Cl2SnF8 (space group P-1) by ML-r²SCAN and r²SCAN+rVV10 => static permittivity 5.45
CuAs2O6(100) surface (space group C2/c), from the bulk band edges by ML-HSE06 => ionization potential 9.14 eV
SrNi2Sn2O7 (space group R-3) by ML-HSE06 => estimated band gap 3.39 eV
bilayer In2I5 by ML-r²SCAN+rVV10 (remark: this method failed a lab check) => work of separation 0.187 J/m²
SrCa7Mn6Ti2O24 (space group Amm2) by ML-r²SCAN+U => mean electron mass 0.47 electron masses
Sc6AsO12 (space group R-3) by ML-r2SCAN => energy of formation -3.18 eV per atom
Gd2O2S(10-10) surface (space group P63/mmc) by ML-r2SCAN => ionization potential 5.65 eV
Sc3PtGe3 (space group C2/m) by ML-r2SCAN => estimated band gap 0.00 eV